Machine-learning estimates, not calculations

* 4H-carborundum, chlorine substituting for silicon neighboring aluminum substituting for silicon: estimated HSE06 (remark: shallow levels aren't counted) transition level ε(2−/−) measured from the VBM 2.91 eV
* monoclinic hafnium(IV) oxide [P21/c, monoclinic], lithium substituting for hafnium neighboring aluminum substituting for hafnium: surrogate HSE06 E_b for Al_Hf′ + Li_Hf′ → (Al_Hf–Li_Hf)′′ (isolated defects minus complex) 0.87 eV